Formula & Space group & Case & Method & Lattice thermal conductivity without isotope scattering [W/m·K] \\
\hline
Li$_3$CsS$_2$ & P$\bar{3}$m1, No. 164 & at 300 K & ML-r2SCAN+rVV10 & 2.7 \\